Output of a DFT surrogate for possibly hypothetical materials (not calculations):

Within ML-HSE06, KNdTe2 [R-3m] is found to have an electronic permittivity of 5.88. Within ML-r²SCAN, W18Se35S [P3m1] is found to have an electronic permittivity by r2SCAN of 11.6. Within ML-HSE06, Ca3MgZr2O8 [P21/c] is found to have an electronic permittivity of 3.70. BaY2O4 [P-31m] was studied in ML-HSE06, where its electronic permittivity equals 3.68. MgZn3Cd6Ni2O12 [P2] was studied in ML-r²SCAN, where its electronic permittivity by r2SCAN equals 5.45. Within ML-HSE06, HfSn2S6 [P-31m] is found to have an electronic permittivity of 6.78. Cs4Be3Tc6PoSe15 [Imm2] was studied in ML-r²SCAN, where its electronic permittivity by r2SCAN equals 7.51. Ni2InAlO5 [Cmcm] was studied in ML-HSE06, on the structure from r2SCAN+U, where its electronic permittivity equals 4.04. Na5Mn3As2O10 [P1] was studied in ML-PBEsol+U, on the structure from r2SCAN+U, where its electronic permittivity equals 3.49. TlLu(CO3)2 [C2/c] was studied in ML-r2SCANh, where its electronic permittivity equals 3.11. Ca3AsN [Pm-3m] was studied in ML-r²SCAN, where its electronic permittivity equals 7.79. Within ML-r²SCAN, Li3LaZn2Si2As6 [I-42d] is found to have an electronic permittivity by r2SCAN of 11.1. MnH4P2O6 [C2/c] was studied in ML-r²SCAN, where its electronic permittivity by r2SCAN equals 2.54. P2O3 [Pnma] was studied in ML-r2SCAN and r2SCAN+rVV10, where its electronic permittivity equals 3.49. Within ML-r²SCAN, Tl2Mo3O10 [C2/c] is found to have an electronic permittivity of 4.32. Within ML-r2SCAN+U and HSE06, Cs2FeF5 [P4/mmm] is found to have an electronic permittivity of 2.18. InGa2As3 [Cc] was studied in ML-r2SCAN and r2SCAN+rVV10, where its electronic permittivity equals 12.0. Ga3AlN4 [Cm] was studied in ML-r²SCAN, where its electronic permittivity equals 5.05. Within ML-HSE06, Sn3ZrO8 [I-42m] is found to have an electronic permittivity of 4.25. AgB2AuF15 [P-1] was studied in ML-r2SCAN+rVV10 and HSE06, where its electronic permittivity equals 2.47. LiSmO2 [R-3m] was studied in ML-r²SCAN, where its electronic permittivity by r2SCAN equals 3.70. Mg3GeO [Pnma] was studied in ML-r²SCAN, where its electronic permittivity by r2SCAN equals 12.6. LiLa2AgO4 [P4/mmm] was studied in ML-HSE06, where its electronic permittivity equals 4.47. Sc3V4Cr2Sn3O23 [P21] was studied in ML-PBEsol+U, where its electronic permittivity equals 6.45.